Machine-learning estimates, not calculations

With ML-hybrid DFT (HSE06), we obtain for the N-H pair (N_As–H_i) in AlAs (aluminum arsenide) a binding energy (positive if they attract) (N_As(0) + H_i(-1) → N_As–H_i(-1)) of 0.83 eV. Calculations on the Fe-Y pair (Fe_Ga–Y_Ga) in GaN (gallium nitride) with ML-predicted hybrid DFT (HSE06) yield a binding energy (positive if they attract) (Fe_Ga(0) + Y_Ga(0) + h⁺ → Fe_Ga–Y_Ga(+1)) of 0.13 eV. Calculations on the Ca-Cl pair (Ca_B–Cl_i) in hexagonal boron nitride with ML-hybrid DFT (HSE06) yield a binding energy (positive if they attract) (between neutral defects) of 4.04 eV. Calculations on the Al-Al pair (Al_Ga–Al_Ga) in GaAs (gallium arsenide) with ML-hybrid DFT (HSE06) yield a binding energy (positive if they attract) (Al_Ga(0) + Al_Ga(0) → Al_Ga–Al_Ga(0)) of -0.04 eV. Calculations on the Cl-Cl pair (Cl_S–Cl_S) in zinc-blende ZnS [F-43m, cubic] with ML-predicted hybrid DFT (HSE06) yield a binding energy (positive if they attract) (Fermi level at the valence band's top) of -0.31 eV. With ML-estimated hybrid DFT (HSE06), we obtain for the I-P pair (I_Si–P_C) in 4H-silicon carbide a binding energy (positive if they attract) (I_Si(0) + P_C(+1) → I_Si–P_C(+1)) of 0.38 eV. Calculations on the F-vacancy pair (F_O–V_Mg) in MgO (magnesium oxide) with surrogate hybrid DFT (HSE06) yield a binding energy (positive if they attract) (between neutral defects) of 6.81 eV. With ML-estimated hybrid DFT (HSE06), we obtain for the Cd-Na pair (Cd_In–Na_i) in InP (indium phosphide) a binding energy (positive if they attract) (between neutral defects) of 1.78 eV. Calculations on the Ba-N pair (Ba_Zr–N_O) in monoclinic zirconia [P2_1/c, monoclinic] with surrogate hybrid DFT (HSE06) yield a binding energy (positive if they attract) (between neutral defects) of 2.57 eV. With estimated hybrid DFT (HSE06), we obtain for the Cr-Li pair (Cr_i–Li_i) in C (carbon) [Fd-3m, cubic] a binding energy (positive if they attract) (Cr_i(0) + Li_i(0) → Cr_i–Li_i(0)) of 3.25 eV. With surrogate hybrid DFT (HSE06), we obtain for C on La's site next to Ga on La's site in hexagonal La2O3 [P-3m1] a binding energy (positive if they attract) (C_La(+2) + Ga_La(0) → C_La–Ga_La(+2)) of 0.7 eV. With ML-estimated hybrid DFT (HSE06), we obtain for the Mo-Be pair (Mo_La–Be_i) in rhombohedral perovskite lanthanum aluminate a binding energy (positive if they attract) (Mo_La(+2) + Be_i(+2) → Mo_La–Be_i(+4)) of -0.04 eV.